| Formula | Space group | Functional | Rms Fermi velocity [×10⁵ m/s] |
|---|---|---|---|
| Hf₂MnTiIr₂Al₂ | #65 | ML-DFT-r2SCAN | 2.62 |